Estimated by a model fitted to DFT

We ran surrogate r2SCAN+rVV10 on Cmcm ScGe(010) on Pnma Sb2Se3(100) (remark: this method failed a lab check: work of separation) and found that its work of separation is 1 J m⁻². When Ruddlesden-Popper Ba₂ZrS₄(001) on cubic SnTe(110) is calculated with surrogate r2SCAN+rVV10, the work of separation is 0.4 J m⁻². We ran surrogate r2SCAN+rVV10 on tetragonal AlInAs₂(001) [zincblende (100)] on tetragonal ZnGa₂Te₄(100) and found that its work of separation is 0.4 J m⁻². When cubic Rb₂O(111) on tetragonal Pb₂ZrTiO₆(110) [perovskite (100)] is calculated with surrogate r2SCAN+rVV10, the work of separation is 1.3 J m⁻². We ran surrogate r2SCAN+rVV10 on the interface between NiAl(110) and baddeleyite-structured HfO₂(1̄11) (remark: this method failed a lab check: a work of adhesion's change between two substrates) and found that its work of separation is 1 J m⁻². We ran surrogate r2SCAN+rVV10 on bcc W(111) on MoSi2-type TaNi₂(110) and found that its work of separation is 5.4 J m⁻². When fluorite CaF₂(111) on orthorhombic ScAlN₂(010) [wurtzite (10-10)] is calculated with surrogate r2SCAN+rVV10, the work of separation is 1.1 J m⁻². When 4H-CdBr₂(0001) [4H polytype] on emplectite BiCuS₂(100) is calculated with surrogate r2SCAN+rVV10, the work of separation is 0.3 J m⁻². We ran surrogate r2SCAN+rVV10 on Cu3Au-type PaIr₃(100) on tetragonal TiAlN₂(110) [rock salt (100)] and found that its work of separation is 4 J m⁻². We ran surrogate r2SCAN+rVV10 on hexagonal CrSb(0001) on bcc Ta(110) and found that its work of separation is 3.3 J m⁻². We ran surrogate r2SCAN+rVV10 on Aea2 Si2CN4(100) on Pnma Ca2SiO4(100) and found that its work of separation is 1.2 J m⁻². When Pm-3m TiTc(110) on R-3m KLaTe2(01-12) is calculated with surrogate r2SCAN+rVV10 (remark: this method failed a lab check: work of separation), the work of separation is 1.3 J m⁻².